Estimated by a model fitted to DFT

ML-predicted DFT-HSE06 run on 2H-WS2 (P63/mmc), O on S's site next to Sr on W's site finished: binding energy (positive if they attract) (O_S(0) + Sr_W(0) → O_S–Sr_W(0)) = 1.2 eV
estimated DFT-HSE06 run on 2H-MoS2 (P63/mmc), In on Mo's site next to Li on Mo's site finished: binding energy (positive if they attract) (In_Mo(-2) + Li_Mo(-1) → In_Mo–Li_Mo(-3)) = 0.07 eV
surrogate DFT-HSE06 run on zinc-blende ZnS (F4̄3m, no. 216), boron-for-zinc substitution next to a sodium-for-zinc substitution finished: binding energy (positive if they attract) (B_Zn(+1) + Na_Zn(-1) → B_Zn–Na_Zn(0)) = 0.74 eV
ML-predicted DFT-HSE06 run on zinc telluride, Si–vacancy complex (Si(Zn)–Va(Te)) finished: binding energy (positive if they attract) (Si_Zn(+2) + v_Te(0) → Si_Zn–v_Te(+2)) = 0.51 eV
ML-predicted DFT-HSE06 run on germanium, Pt–C complex (Pt(Ge)–C(i)) finished: binding energy (positive if they attract) (Fermi level at the valence band's top) = 1.1 eV
ML-DFT-HSE06 run on alpha-quartz GeO2 (P3121), Sn on Ge's site next to interstitial Ni finished: binding energy (positive if they attract) (Sn_Ge(0) + Ni_i(+1) → Sn_Ge–Ni_i(+1)) = 0.2 eV
estimated DFT-HSE06 run on 4H-silicon carbide, Ag–S complex (Ag(Si)–S(C)) finished: binding energy (positive if they attract) (Fermi level at mid-gap) = 2.68 eV
surrogate DFT-HSE06 run on polar orthorhombic hafnia (Pca2_1, #29), S–Na complex (S(O)–Na(i)) finished: binding energy (positive if they attract) (between neutral defects) = 0.27 eV